| crystal | theory | remark | valence band offset E$_v$(first layer) − E$_v$(second layer) [eV] |
|---|---|---|---|
| AlSb/Al$_{0.625}$In$_{0.375}$As grown on GaSb(001) | ML-HSE06+SOC | this method failed a lab check | 0.32 |
| MgSe$_{0.125}$S$_{0.875}$/Ge grown on Si$_{0.5}$Ge$_{0.5}$(001) | ML-HSE06+SOC | this method failed a lab check | -2.49 |
| In$_{0.1875}$Ga$_{0.8125}$As$_{0.3125}$Sb$_{0.6875}$/In$_{0.125}$Al$_{0.875}$As$_{0.5625}$Sb$_{0.4375}$ grown on InAs(001) | ML-HSE06+SOC | this method failed a lab check | 0.49 |
| In$_{0.5625}$Al$_{0.25}$Ga$_{0.1875}$As/AlSb$_{0.9375}$As$_{0.0625}$ grown on InAs(001) | ML-HSE06+SOC | this method failed a lab check | -0.19 |
| Si0.8125Ge0.1875/In0.375Al0.625As on InP(110) | ML-HSE06+SOC | this method failed a lab check | 0.45 |
| In0.875Ga0.125As/AlAs on AlP0.75Sb0.25(001) | ML-HSE06+SOC | this method failed a lab check | 0.86 |
| Ga$_{0.5}$In$_{0.5}$P/Al$_{0.875}$Ga$_{0.125}$As$_{0.9375}$Sb$_{0.0625}$ grown on InP(110) | ML-HSE06+SOC | this method failed a lab check | -0.07 |
| In0.375Ga0.625P0.5Sb0.5/InAs0.25P0.75 on InAs0.9375Sb0.0625(001) | ML-HSE06+SOC | this method failed a lab check | 0.48 |
| Ga$_{0.625}$Al$_{0.375}$As/InP grown on AlAs$_{0.75}$P$_{0.25}$(001) | ML-HSE06+SOC | this method failed a lab check | 0.09 |
| In$_{0.625}$Al$_{0.375}$As$_{0.75}$Sb$_{0.25}$/AlSb$_{0.875}$As$_{0.125}$ grown on In$_{0.75}$Al$_{0.25}$As(001) | ML-HSE06+SOC | this method failed a lab check | -0.13 |
| Al$_{0.625}$In$_{0.375}$Sb/ZnTe grown on In$_{0.375}$Al$_{0.625}$Sb(001) | ML-HSE06+SOC | this method failed a lab check | 0.34 |
| In$_{0.3125}$Al$_{0.3125}$Ga$_{0.375}$P/In$_{0.375}$Al$_{0.5}$Ga$_{0.125}$As$_{0.875}$P$_{0.125}$ grown on Ge(110) | ML-HSE06+SOC | this method failed a lab check | -0.46 |
| In0.125Al0.875N/Mg0.125Zn0.875O on GaN(10−10) | ML-HSE06+SOC | this method failed a lab check | -0.40 |
| Al$_{0.5625}$Ga$_{0.4375}$As$_{0.0625}$P$_{0.9375}$/Ga$_{0.375}$Al$_{0.625}$P grown on GaAs(001) | ML-HSE06+SOC | this method failed a lab check | 0.06 |
| Ga$_{0.0625}$In$_{0.9375}$As/In$_{0.625}$Ga$_{0.375}$As$_{0.75}$Sb$_{0.25}$ grown on In$_{0.25}$Al$_{0.75}$Sb(110) | ML-HSE06+SOC | this method failed a lab check | -0.22 |
| In$_{0.625}$Al$_{0.375}$As$_{0.6875}$Sb$_{0.3125}$/In$_{0.625}$Al$_{0.375}$As$_{0.8125}$Sb$_{0.1875}$ grown on ZnS$_{0.125}$Te$_{0.875}$(110) | ML-HSE06+SOC | this method failed a lab check | 0.15 |